Rough figures, taken from calculations and perturbed at random.

Checked the approximate r²SCAN three-dimensional diffusion barrier (upper limit) for interstitial Hf (Hf_i) diffusion in rutile GeO2 (q=+4) (remark: In r2SCAN a form with the displaced host atom further from the guest, or the host further rearranged, lies up to 0.7 eV below the lowest compact form) and got about 1.6 eV.
Property: vacancy–solute binding energy (positive values indicate attraction); system: Co migration by the vacancy mechanism in Rh (Fm-3m, fcc, on Rh's site, paired with a vacancy of Rh); approximate r²SCAN value: about 0.0 eV.
Applied to As-doped Cu at 800 K, approximate r²SCAN gives the Gibbs free energy of grain boundary segregation as about -0.4 eV.
[approximate HSE06+SOC] The conduction band lineup (second layer measured from the first layer) for the Zn0.8125Mg0.1875Se/Zn0.1875Mg0.8125S0.75Se0.25 interface, (001) orientation, at the in-plane lattice constant of GaAs is about 0.22 eV.
Entry for interstitial Fe (Fe_i) diffusion in wurtzite GaN (q=+1, unpaired electrons: 3): approximate r²SCAN three-dimensional diffusion barrier (upper limit) = 1.29 eV.
Turning to La on Hf's site next to Y on Hf's site in monoclinic HfO2 (P21/c), the approximate HSE pair binding energy for (La_Hf–Y_Hf)[-2] formed from La_Hf[-1] + Y_Hf[-1] (positive = bound) amounts to about -0.37 eV.
Entry for a defect pair of Mg on the Zn site and a Zn antisite on the Ga site in InGaZnO4 (P2/m, ordered alloy): approximate HSE pair binding energy for neutral defects (positive = bound) = 0.34 eV.
The approximate r²SCAN prediction for the partition energy ΔE_part (in Ge relative to in Si) of the Cu interstitial at the interface between Ge and the Si(111) substrate (at a coverage of 1.95 × 10¹⁴ atoms cm⁻²) (remark: another sort of site lies lower) is 0.6 eV.
For a system consisting of a defect pair of an As antisite on the Ga site and Te on the As site in zinc-blende GaAs, the approximate HSE Ec − ε(+1/0) is about 0.0 eV.
With approximate dielectric-dependent hybrid+SOC, the valence band lineup (first layer measured from the second layer) for the La0.5Y0.5Al0.5Sc0.5O3/SrGeO3 interface, (001) orientation, at the in-plane lattice constant of SrTiO3 is about -0.1 eV.
For the conduction band lineup (film measured from the substrate) for a P4bm Ba2TiSi2O8(100)/P6_322 BaAl2O4(10-10) heterostructure, the approximate r²SCAN+rVV10 with HSE06 band edges value is -0.27 eV.
System: the Ba0.5Ca0.5TiO3/SrHf0.25Ge0.75O3 interface, (001) orientation, at the in-plane lattice constant of Ba0.5Ca0.5TiO3; functional: approximate dielectric-dependent hybrid+SOC; valence band lineup (first layer measured from the second layer): 0.33 eV.
Entry for a defect pair of F on the O site and an O monovacancy in ordered Hf0.5Zr0.5O2 (Pc, ordered alloy): approximate HSE pair binding energy for (F_O–V_O)[0] formed from F_O[+1] + V_O[-1] (positive = bound) = about 0.4 eV.
With approximate HSE, the pair binding energy for neutral defects (positive = bound) for Ca on Y's site next to interstitial H in cubic Y2O3 (Ia-3) is 4.41 eV.
We report the approximate HSE peak energy of the highest guest-atom jump for B migration by the vacancy mechanism in AlAs (F-43m, zinc-blende, on Al's site, paired with a vacancy of Al, charge -3) (remark: The lowest form's or the saddle's largest moves, in the smaller cell and then in HSE06, add up to over 0.8 Å, so HSE06's value is less sure) as 2.6 eV.
